Estimates, from a fitted model

# ML-estimated volume per atom [Å³]; ML-estimated bulk modulus [GPa]
RbSn10 = 29.6 36
AgBi2S3F = 21.3 52
NdRbF4 [P31] = 17.40 48
Cs1.94KLi0.06FeC6N6 = 20.4 24
Eu8In4Co3N5 = 20.6 64
Er6RuBi2 = 26.6 66
YSnPd = 21.6 100
RbFeSi2O6 = 14.17 63
SrCoSO = 17.94 69
Y2InGe2 = 22.4 73
BaNiGe2O6 = 13.70 90
Cs3C3Se10 = 30.4 11
Zn2Ge2SO9 = 12.90 67
BaHgSbS4 = 27.5 27
Si0.7Ge0.3S2 = 23.6 24
Cr6SiS4 = 14.58 90